Calculated results with some random noise added

Within approximate DFT-HSE06, a nearest-neighbor O_S–V_Mo pair in 2H-MoS2 (P63/mmc, #194) is found to have a complex binding energy (Fermi level at the valence band maximum, positive if bound) of 0.5 eV.
Within approximate DFT-HSE06, a nearest-neighbor O_N–V_Si pair in sinoite (Si2N2O) (remark: O_N–v_Si can rearrange into a lower defect; the host may rearrange around v_Si(-2); v_Si can rearrange into a lower defect) is found to have a complex binding energy (O_N^{•} + V_Si′′ -> (O_N–V_Si)′, positive if bound) of 3.78 eV.
F on C's site next to Ti on Si's site in 4H-SiC (P63mc) was studied in approximate DFT-HSE06, where its complex binding energy (F_C^{×} + Ti_Si′ -> (F_C–Ti_Si)′, positive if bound) equals 2.28 eV.
A nearest-neighbor Mg_B–V_N pair in cubic BN (F-43m, #216) was studied in approximate DFT-HSE06 (remark: v_N can rearrange into a lower defect), where its complex binding energy (Fermi level in the middle of the gap, positive if bound) equals 3.4 eV.